# Properties predicted by machine learning for materials that may not exist

Compound  Symmetry  Method  Result
MgSc(CN$_{2}$)N  R3m  ML-r2SCANh  electronic permittivity 4.5
K$_{5}$NpSc$_{2}$Sb$_{2}$S$_{12}$  P1  ML-r2SCAN and r2SCAN+rVV10  electronic permittivity 5.2
KNaMgO2  C2/c  ML-r2SCAN meta-GGA  electronic permittivity 2.7
ScVWO$_{7}$  C2/m  ML-r2SCAN meta-GGA  electronic permittivity 4.0
BaUO$_{4}$  Pbcm  ML-PBEsol+U  electronic permittivity 4.6
Pb3Ra3V2SeO14  P321  ML-r2SCAN meta-GGA  electronic permittivity 3.9
CdMn$_{2}$O$_{4}$  I4$_{1}$/amd  ML-r2SCAN+U and HSE06  electronic permittivity 4.6
Ca$_{2}$Ru$_{2}$O$_{7}$  P2$_{1}$  ML-HSE06, on the structure from r2SCAN  electronic permittivity 7.5
Ba$_{2}$Sc$_{2}$Te$_{5}$  P$\bar{3}$1m  ML-HSE06 hybrid DFT  electronic permittivity 7.6
CaCo$_{2}$F$_{6}$  P$\bar{3}$1m  ML-HSE06 hybrid DFT  electronic permittivity 2.2
BaLa$_{2}$(Pd$_{3}$O$_{8}$)(PdO$_{3}$)$_{2}$  C2/c  ML-HSE06 hybrid DFT  electronic permittivity 6.3
NaZn$_{3}$AlS$_{5}$  P2$_{1}$2$_{1}$2$_{1}$  ML-r2SCAN meta-GGA  electronic permittivity by r2SCAN 4.8
Sr$_{6}$Ti$_{3}$MoO$_{14}$  P$\bar{1}$  ML-HSE06 hybrid DFT  electronic permittivity 5.2
Cu$_{2}$AmO$_{2}$(PO$_{4}$)$_{2}$  C2/m  ML-PBE0  electronic permittivity 3.4
Ag$_{5}$Na(S$_{2}$O$_{6}$)$_{2}$Cl$_{2}$  P$\bar{1}$  ML-HSE06 hybrid DFT  electronic permittivity 2.9
Na$_{6}$Ca$_{2}$MgSc$_{3}$F$_{21}$  P$\bar{1}$  ML-r2SCAN meta-GGA  electronic permittivity 2.1
NaMoO$_{2}$(NO$_{3}$)$_{3}$  C2  ML-HSE06 hybrid DFT  electronic permittivity 2.5
Na2Si(PO4)2  P-3  ML-r2SCAN meta-GGA  electronic permittivity 2.4
Ca$_{15}$Cd$_{5}$Te$_{3}$SeS$_{16}$  Cmc2$_{1}$  ML-r2SCAN meta-GGA  electronic permittivity by r2SCAN 5.2
monoclinic CrCl$_{3}$  -  ML-r2SCAN+U+rVV10 and HSE06  electronic permittivity 3.7
MgSnSbP  Cc  ML-r2SCAN and r2SCAN+rVV10  electronic permittivity 11
Ba$_{2}$HgAs$_{2}$  Ibam  ML-r2SCAN meta-GGA  electronic permittivity by r2SCAN 10
Ta$_{2}$O$_{5}$  P2$_{1}$2$_{1}$2$_{1}$  ML-HSE06 hybrid DFT  electronic permittivity 4.3
Ba2Ru2O7  P-1  ML-r2SCAN and HSE06  electronic permittivity 5.4
Dy$_{2}$Gd$_{2}$Cu$_{2}$TiO$_{10}$  Pm  ML-HSE06, on the structure from r2SCAN+U  electronic permittivity 4.6
Ca$_{3}$PN  R$\bar{3}$c  ML-r2SCAN meta-GGA  electronic permittivity 7.2
Hf$_{3}$VO$_{6}$  Cmc2$_{1}$  ML-HSE06 hybrid DFT  electronic permittivity 6.1
MgZn3S4O8  P2221  ML-r2SCAN meta-GGA  electronic permittivity 3.2
BaMoO$_{4}$  Pnma  ML-HSE06 hybrid DFT  electronic permittivity 3.2
K$_{3}$GeO$_{3}$(NH$_{2}$)  P$\bar{1}$  ML-r2SCAN meta-GGA  electronic permittivity 2.6
BaHgTe$_{2}$  R3m  ML-r2SCANh  electronic permittivity 7.7
RbDyCdSe3  C2  ML-HSE06 hybrid DFT  electronic permittivity 5.0